ScAl$_3$(100)/PtSn$_2$(111) | ML-r2SCAN+rVV10 (remark: this method failed a lab check) | work of separation W$_{sep}$: 1.63 J/m²
amorphous Ta51Ni29Zr20 oxide | ML-r2SCAN+rVV10 (remark: a learned potential made the glass) | mass density (ρ): 7.06 g/cm3
Si(110)–Y$_5$Ge$_3$ interface | ML-DFT (r2SCAN) | areal energy density of the interface: 0.28 J/m²
amorphous As$_{24}$Sb$_{17}$Si$_{22}$Te$_{24}$Se$_{13}$ | ML-r2SCAN+D3 (remark: a learned potential made the glass) | ΔE$_{form}$: 0.01 eV per atom
Cr1 Ge10 V2 Zr4 (Cmmm, orthorhombic) | ML-DFT (r2SCAN) | bulk modulus B: 122 GPa
Fe3 Hf4 Pd1 (Pmmm, orthorhombic), (101) facet | an ML model of the study of adsorption in HSE06 (starting from r2SCAN's structures) | CO adsorption energy (HSE06): -2.68 eV
In$_{0.0625}$Ga$_{0.9375}$As$_{0.8125}$P$_{0.1875}$/AlAs heterojunction, (110) orientation, at the in-plane lattice constant of InAs | ML-HSE06+SOC (remark: this method failed a lab check) | VBO (In$_{0.0625}$Ga$_{0.9375}$As$_{0.8125}$P$_{0.1875}$ relative to AlAs): 0.48 eV
Y4Bi2S9 (P-3c1), (01-12) surface | ML-DFT (r2SCAN) | specific surface energy: 0.53 J/m²
Cu$_3$Au(111)/ZnAl$_2$O$_4$(001) interface | ML-r2SCAN+rVV10 (remark: this method failed a lab check) | work of separation W$_{sep}$: 0.84 J/m²
F6 Pb1 Sn2 (C2/c, monoclinic) | ML-DFT (r2SCAN) | electron band mass: 1.02 mₑ
amorphous Si36Te58Sb6 | ML-r2SCAN with HSE06's shift (remark: a learned potential made the glass; this method failed a lab check) | estimated E$_g$ (Tauc): 1.17 eV
Al1 Ga1 Mg1 Se4 (P4/nbm, tetragonal), (110) facet, from the bulk band edges | ML-r2SCAN+rVV10 | ionization energy: 6.40 eV
amorphous 51.5Ta$_2$O$_5$–28.8ZrO$_2$–19.7TiO$_2$ (mol%) | ML-DFT (r2SCAN) (remark: a learned potential made the glass) | low-frequency dielectric constant: 20.5
ordered Ga$_{0.75}$Al$_{0.25}$N (Pm, monoclinic) | ML-DFT (r2SCAN) | average linear thermal expansion coefficient at 300 K: 3.7 ppm/K
Er1 Fe4 Ni1 (P$\bar{6}$m2, hexagonal) | ML-DFT (r2SCAN) | bulk modulus B: 133 GPa
amorphous 76.2SiO$_2$–10.5La$_2$O$_3$–13.3HfO$_2$ (mol%) | ML-r2SCAN+rVV10 (remark: a learned potential made the glass) | mass density (ρ): 3.90 g/cm3
amorphous Pr2Si2O7 on GaP | ML-r2SCAN with hybrid band edges (remark: a learned potential made the glass; this method failed a lab check; 4f levels left out) | electron tunneling barrier: 2.14 eV
SiC (R3m), Ga on Si's site | an ML model of the study of a defect (r2SCAN, against HSE06's band edges) (remark: further charges may be stable) | defect formation enthalpy at mid-gap E$_F$ under the growth conditions most favourable to the defect: 1.31 eV
crystalline Mo$_3$Ni/amorphous HfO$_2$ | ML-DFT (r2SCAN) (remark: a learned potential made the glass; this method failed a lab check) | eWF: 4.06 eV
Rb2KAg9Au6 (Pnma), (100) surface | ML-DFT (r2SCAN) | specific surface energy: 0.64 J/m²
C$_{10}$H$_{14}$O$_2$ (P1, triclinic) | ML-r2SCAN+rVV10 | electron band mass: 4.5 mₑ
Hg1 S2 Sn2 (I4/mmm, tetragonal), (103) facet | an ML model of the study of adsorption in HSE06+D4 (starting from r2SCAN's structures) | H$_2$O adsorption energy (HSE06+D4): -0.44 eV
O-terminated diamond(100)–ScRh$_3$ interface | ML-DFT (r2SCAN) | areal energy density of the interface: -3.41 J/m²
ordered BaSe$_{0.75}$S$_{0.25}$ (Pmn2$_1$, orthorhombic), point defect S$_{\mathrm{i}}$ | ML-hybrid DFT (HSE06) (remark: further charges may be stable) | (+/0) defect level above the top of the valence band: 0.29 eV
amorphous 69.5B$_2$O$_3$–18.6WO$_3$–11.9SiO$_2$ (mol%) | ML-r2SCAN+rVV10 (remark: a learned potential made the glass) | mass density (ρ): 2.67 g/cm3
Y3Sc3Fe2O12 (Cmc21), at 300 K | ML-DFT (r2SCAN) | lattice thermal conductivity κ$_l$ in the absence of isotopic disorder: 3.8 W/m-K
BiWSe (P4/nmm), neutral Se vacancy, Se-rich | ML-DFT (r2SCAN) | energy of formation: 2.84 eV
Ba1 Hg1 Zn14 (P$\bar{6}$m2, hexagonal) | ML-DFT (r2SCAN) | shear modulus μ: 27.3 GPa
CaScZrPt2 (I-4m2), (001) surface | ML-DFT (r2SCAN) | specific surface energy: 1.18 J/m²
Sb$_2$Te(0001) contact on ZnSnAs$_2$(110) | ML-r2SCAN+rVV10 with HSE06 band edges (remark: this method failed a lab check) | Φ$_{Bn}$: 0.25 eV
Ca5 Zn6 (Pmmm, orthorhombic) | ML-DFT (r2SCAN) | ω$_p$: 4.59 eV
Ca6 In1 Nb5 Rh2 Sn1 (P$\bar{3}$1m, trigonal) | ML-DFT (r2SCAN) | room-temperature resistivity: 86 micro-ohm cm